Surrogate-model predictions

{"formula": "Pm-3n Mo3Ga(110)/Fd-3m ScNi2(110)", "xc": "ML-predicted r²SCAN+rVV10", "work of interfacial separation [J/m²]": 5.72}
{"formula": "Fm-3m LaTe(100)/Fm-3m BaSe(100)", "xc": "ML-predicted r²SCAN+rVV10", "remark": "this method failed a lab check: work of separation", "work of interfacial separation [J/m²]": 1.01}
{"formula": "Rh(111) on a ZrO2(001) (baddeleyite structure) substrate", "xc": "ML-predicted r²SCAN+rVV10", "remark": "this method failed a lab check: a work of adhesion's change between two substrates", "work of separation (WoS) [J/m²]": 1.63}
{"formula": "Pa-3 PdSb2(110)/P6/mmm ZrB2(10-11)", "xc": "ML-predicted r²SCAN+rVV10", "work of interfacial separation [J/m²]": 2.43}
{"formula": "P63/mmc V2AlC(0001)/P4/mmm MnGa(001)", "xc": "ML-predicted r²SCAN+rVV10", "work of interfacial separation [J/m²]": 4.74}
{"formula": "C2/m Pt3Si(110) on R-3 ZnSnF6(01-12)", "xc": "ML-predicted r²SCAN+rVV10", "remark": "this method failed a lab check: work of separation", "work of interfacial separation [J/m²]": 0.5}
{"formula": "Pm-3m VTc(110)/Cmcm NiB(111)", "xc": "ML-predicted r²SCAN+rVV10", "work of interfacial separation [J/m²]": 4.96}
{"formula": "I4/mmm Gd2BiO2(101)/R-3m LiPb(10-11)", "xc": "ML-predicted r²SCAN+rVV10", "work of interfacial separation [J/m²]": 1.13}